IrV₃O₉ in P2₁/c, #14 by ML-r2SCAN and HSE06 → electronic polarizability α_e 28 Å³ per formula unit
Sc₄Na₂O₉ in P-3c1, #165 by ML-HSE → electronic polarizability α_e 22 Å³ per formula unit
La₂YScS₆ in P2₁/c, #14 by ML-HSE → electronic polarizability α_e 36 Å³ per formula unit
BiSc₇Al₂₄N₃₂ in Cmm2, #35 by ML-r²SCAN → electronic polarizability α_e 45 Å³ per formula unit
Ba₂WMoO₆ in I4/m, #87 by ML-r2SCAN+U and HSE06 → electronic polarizability α_e 21 Å³ per formula unit
CsMgTi₂CdB₅O₁₄ in R3, #146 by ML-r2SCAN and HSE06 → electronic polarizability α_e 28 Å³ per formula unit
Zn₃GeF₈ in Cm, #8 by ML-HSE → electronic polarizability α_e 12 Å³ per formula unit
FeNb₂S₆ in Cm, #8 by ML-HSE → electronic polarizability α_e 31 Å³ per formula unit
Cs₂HgGeS₄ in I-42m, #121 by ML-HSE → electronic polarizability α_e 30 Å³ per formula unit
Y₁₃Gd₃O₂₄ in C2, #5 by ML-r2SCAN and HSE06 → electronic polarizability α_e 68 Å³ per formula unit
BeLa₂S₄ in Fd-3m, #227 by ML-HSE → electronic polarizability α_e 24 Å³ per formula unit
RaZnSnSe₄ in Ama2, #40 by ML-r2SCAN and r2SCAN+rVV10 → electronic polarizability α_e 32 Å³ per formula unit